Estimated by a model fitted to DFT

Within ML-estimated r²SCAN+rVV10, Ni3C(10-14) (R-3c) grown on ZnS(110) (F-43m) (remark: this method failed a lab check: work of separation) is found to have a work of separation W_sep of 2 J/m2. Within ML-estimated r²SCAN+rVV10, Re(0001) on La-ended La2SiO5(010) (X1 oxyorthosilicate structure) (remark: this method failed a lab check: a work of adhesion's change between two substrates) is found to have a work of separation W_sep of 1.2 J/m2.